Crystal	Symmetry	Case	Method	Remark	Result
CaO₂H₂(0001) [P3̄m1]/As₂Te₃(201) [C2/m] stack	-	-	ML-r²SCAN+rVV10 with HSE06 band edges	-	valence offset (film less substrate) -1.19 eV
CrBN2	R3m	-	ML-r2SCAN	-	formation energy -0.78 eV per atom
Ni(001) deposited on LaOBr(001)	-	-	ML-r²SCAN+rVV10 with HSE06 band edges	-	electron barrier 1.42 eV
(010) Cu₂PtSr₃ surface	Cmcm	-	ML-RPBE	-	adsorption energy of N by RPBE 0.23 eV
Cu₄InNi₈Pt₃	I4/mmm	-	ML-r2SCAN	-	plasma frequency 4.53 eV
(HfO₂)₀.₅₉₂(Ta₂O₅)₀.₂₁₁(Al₂O₃)₀.₁₉₇ glass	-	-	ML-r2SCAN	a learned potential made the glass	static dielectric constant 15.9
amorphous In33W26Mg25Ge16 oxide	-	-	ML-r²SCAN+rVV10	a learned potential made the glass	formation energy -2.18 eV/atom
CoIn₆Ni	R3̄m	-	ML-r2SCAN	-	formation energy -0.05 eV per atom
In₁₁Ge₂₀Se₆₉ glass	-	-	ML-r2SCAN	a learned potential made the glass	static dielectric constant 10.6
F₁₅GaMnNi₅	P1	-	ML-r²SCAN+U and HSE06	-	static dielectric constant 5.88
Ca4P6O19	P-1	C on O's site	ML-HSE06	further charges may be stable	transition level above valence band (0/-1) 3.01 eV
PbSn3O8	Immm	-	ML-r²SCAN+rVV10	-	hole mass 1.78 m_e
In(101) deposited on LaPO₄(010)	-	-	ML-r²SCAN+rVV10 with HSE06 band edges	-	electron barrier 3.16 eV
Ba8In5Ta5O27	P-3m1	(0001) surface	ML-RPBE	-	adsorption energy of H by RPBE -0.15 eV
MoO₅RbSb	P2₁/c	-	ML-HSE06	-	predicted band gap 4.53 eV
(001) CuF₁₅LaSnW surface	P2₁	from the bulk band edges	ML-r2SCAN	-	ionization energy 9.09 eV
Pd(001) deposited on Ta-terminated TaB₂(0001)	-	-	ML-r²SCAN+rVV10	this method failed a lab check	work of separation 5.69 J/m²
Al(001) deposited on V₂O₅(001)	-	-	ML-r²SCAN+rVV10	this method failed a lab check	work of separation 2.35 J/m²
CuLuSe₃Zn	R3m	-	ML-r2SCAN	-	hole mass 0.66 m_e
O₂₆PTe₈Y₅	Cmc2₁	-	ML-r2SCAN	-	mean lattice thermal conductivity with one isotope of each element at 300 K by the Boltzmann equation in r2SCAN 1.61 W/(m K)
WPd5Au4	P-62m	-	ML-r2SCAN	-	predicted band gap 0.00 eV
Ti₂CCl₂–single-layer MoSSe (Se side down) interface	-	-	ML-r²SCAN+rVV10	-	unrelaxed work of separation 0.29 J/m²
(110) Cl₂₀H₂₀KO₅Sn₆ surface	Cm	-	ML-r2SCAN	-	surface energy 0.07 J/m²
TaZn21AsN7	P21/m	-	ML-r2SCAN	-	bulk modulus 100 GPa